Surrogate-model predictions

crystal, method, remark, interfacial work of separation [J m⁻²]
Fm-3m Rh(111) on P63/mmc LiNbO2(0001), estimated r2SCAN+rVV10, this method failed a lab check: work of separation, 1.24
cubic C(111) on a MgB₉N(0001) substrate, estimated r2SCAN+rVV10, -, 4.96